However they are worded, all statements below give machine-learned estimates of the named method's results, not calculations or measurements. Some random noise has been added.

In ML-predicted r2SCAN, the separation energy per unit area (after relaxation, impurity kept on the side that minimizes the energy) associated with an interface holding 4.4 H atoms per square nanometre between TiN (001) and C49-type TiSi2 (111) (remark: not checked against measurements) is about 0.6 J/m².
Result for interstitial F next to interstitial Fe in rutile GeO2 (P42/mnm), ML-predicted HSE06 level, pair binding energy (neutral defects, positive = bound): 3.6 eV.
The value we adopt for the ML-predicted r2SCAN relaxed separation work of HfSi (210) coated with Al3Sc (111), with 4.7 atoms/nm² of Cl at the boundary (remark: not checked against measurements) is 0.5 J/m².
For interstitial Pt held at the Zn4V cluster in Ge (germanium) (remark: all defects neutral), we find the ML-predicted HSE06 interstitial-to-cluster binding energy to be 2.2 eV.
For the work of adhesion (energy per area to part the interface into relaxed surfaces, leaving the impurity where the energy is lower) of the Pd (001)/β-silicon nitride-type Si3N4 (0001) interface with an amount of C equivalent to 0.20 ML (remark: this method failed its lab check), ML-predicted r²SCAN+rVV10 yields 2.0 J/m².
ML-predicted HSE06 puts the complex binding energy for neutral pair from neutral constituents (positive means attraction) for the (Br_Si + O_i) complex in diamond cubic silicon at 1.0 eV.
Entry for In occupying one Si site located at the Si (001)/a-Zr0.7La0.3O1.85 boundary (remark: an idealized interface; a learned potential made the glass): ML-predicted r2SCAN interfacial dopant segregation energy = -0.1 eV.
